Estimated by a model fitted to DFT

estimated r2SCAN+rVV10 gives a Cs(100)/Ta(100) stack a work of separation of 0.72 J/m^2.
estimated r2SCAN+rVV10 gives a tetragonal YSi$_{2}$(101)/CuAl$_{2}$(101) stack a work of separation of 1.98 J/m^2.
estimated r2SCAN+rVV10 gives a HfTe$_{2}$(0001)/LaNi$_{2}$(111) stack a work of separation of 1.39 J/m^2.
estimated r2SCAN+rVV10 predicts that Fd-3m Pd13Te3(100) on P63/mmc VP(10-10) has a work of separation of 2.88 J/m^2.
estimated r2SCAN+rVV10 gives P6/mmm ZrB2(0001) on P42/mnm TiO2(101) (remark: this method failed a lab check: work of separation) a work of separation of 3.51 J/m^2.
estimated r2SCAN+rVV10 predicts that a RuTe$_{2}$(110)/TiO$_{2}$(110) (P4$_{2}$/mnm) stack has a work of separation of 0.63 J/m^2.
estimated r2SCAN+rVV10 gives a Rh$_{2}$P(110)/Sr$_{2}$ZnN$_{2}$(001) stack (remark: this method failed a lab check: work of separation) a work of separation of 1.52 J/m^2.
estimated r2SCAN+rVV10 gives a La$_{2}$BiO$_{2}$(103)/KNO$_{3}$(11$\bar{2}$0) stack (remark: this method failed a lab check: work of separation) a work of separation of 0.69 J/m^2.
estimated r2SCAN+rVV10 predicts that a CuMnAs(100)/cubic C(111) stack (remark: this method failed a lab check: work of separation) has a work of separation of 3.69 J/m^2.
estimated r2SCAN+rVV10 predicts that a Sr$_{3}$SiO(010)/KNdS$_{2}$(0001) stack has a work of separation of 0.76 J/m^2.
estimated r2SCAN+rVV10 predicts that a monoclinic BiVO$_{4}$(11$\bar{1}$)/CaF$_{2}$(111) stack has a work of separation of 0.42 J/m^2.
estimated r2SCAN+rVV10 predicts that a Pd$_{2}$B(101)/Nb$_{3}$Ge(110) stack has a work of separation of 4.02 J/m^2.
estimated r2SCAN+rVV10 gives a Pd$_{2}$Si(10$\bar{1}$0)/CsAgO(100) stack (remark: this method failed a lab check: work of separation) a work of separation of 0.78 J/m^2.
estimated r2SCAN+rVV10 predicts that a Ta(111)/CoGa(111) stack has a work of separation of 5.08 J/m^2.
estimated r2SCAN+rVV10 predicts that a Ge(110)/CuInS$_{2}$(101) stack has a work of separation of 1.25 J/m^2.
estimated r2SCAN+rVV10 predicts that a LaMg$_{3}$(111)/LuIr$_{2}$(111) stack has a work of separation of 3.96 J/m^2.
estimated r2SCAN+rVV10 predicts that a Pd$_{2}$Si(0001)/NdSb(100) stack has a work of separation of 1.78 J/m^2.
estimated r2SCAN+rVV10 gives an AuZn(111)/Bi(0001) stack a work of separation of 1 J/m^2.
estimated r2SCAN+rVV10 predicts that a Mo$_{3}$Si(100)/AlInN$_{2}$(010) [wurtzite (10-10)] stack (remark: this method failed a lab check: work of separation) has a work of separation of 2.94 J/m^2.
estimated r2SCAN+rVV10 predicts that a TiW(100) [bcc (100)]/Ti$_{3}$AlN(100) stack has a work of separation of 3.34 J/m^2.
estimated r2SCAN+rVV10 predicts that an AuZn(100)/NbC(100) stack has a work of separation of 2.79 J/m^2.
estimated r2SCAN+rVV10 predicts that a V$_{5}$Si$_{3}$(110)/Ru(0001) stack has a work of separation of 5.68 J/m^2.
estimated r2SCAN+rVV10 predicts that a Ca$_{2}$Si(001)/KMgF$_{3}$(100) stack has a work of separation of 0.79 J/m^2.
estimated r2SCAN+rVV10 gives C2/m In2Si2O7(010) on P-3m1 BaMg2Bi2(0001) a work of separation of 2.08 J/m^2.